These calculated values have been blurred a little, so none is exact

polar orthorhombic HfO2, O monovacancy and one Mg atom in place of a host Hf atom on neighbouring sites by approximate HSE06 → -1/-2 ionization level above the VBM 4.14 eV